ML estimates for possibly hypothetical materials (not first-principles results).

Compound; Space group; Functional; Remark; Result
melt-quenched amorphous In0.46Ga0.31Hf0.15Zn0.08O1.535; -; ML-r2SCAN+rVV10; a learned potential made the glass; Young's modulus 114 GPa
BaBi4Te7; P-3m1; ML-HSE06; -; estimated band gap 0.93 eV